ML-r2SCAN meta-GGA gives ZrGe2 on InGaAs2(001) an interfacial energy γ of 0.00 J/m2.
ML-r2SCAN meta-GGA predicts that the Si(111)–ZrIr<sub>3</sub> interface, with N segregated at the interface has an interfacial energy γ of -0.51 J/m2.